Calculated results with some random noise added

HZO (space group #7), N_{O}–W_{Hf} complex, an ordered alloy; approximate DFT-HSE06 (remark: a level of N_O–W_Hf may be missing); binding energy (positive if they attract) (N_O(-1) + W_Hf(0) → N_O–W_Hf(-1)): 0.34 eV
alpha-alumina (space group #167), F_{O}–Y_{Al} complex; approximate DFT-HSE06; binding energy (positive if they attract) (F_O(+1) + Y_Al(0) → F_O–Y_Al(+1)): 0.15 eV
w-aluminum nitride, Ca_{Al}–H_{i} complex; approximate DFT-HSE06; binding energy (positive if they attract) (Ca_Al(0) + H_i(+1) → Ca_Al–H_i(+1)): 0.79 eV
4H-silicon carbide (space group #186), v_{C}–H_{i} complex; approximate DFT-HSE06; binding energy (positive if they attract) (Fermi level at the conduction band's bottom): 0.66 eV
sinoite (disilicon dinitride oxide), N_{O}–N_{O} complex; approximate DFT-HSE06; binding energy (positive if they attract) (N_O(0) + N_O(0) → N_O–N_O(0)): 0.44 eV
β-Si3N4 (space group P63/m), vacancy of N next to a vacancy of Si; approximate DFT-HSE06 (remark: v_Si can rearrange into a lower defect); binding energy (positive if they attract) (v_N(-1) + v_Si(-2) → v_N–v_Si(-3)): 5.2 eV
monoclinic hafnium oxide (space group #14), Ca_{Hf}–N_{O} complex; approximate DFT-HSE06; binding energy (positive if they attract) (Ca_Hf(-2) + N_O(-1) → Ca_Hf–N_O(-3)): -0.87 eV
monoclinic gallium oxide, Hf_{Ga}–In_{Ga} complex; approximate DFT-HSE06; binding energy (positive if they attract) (Hf_Ga(+1) + In_Ga(0) → Hf_Ga–In_Ga(+1)): 0.41 eV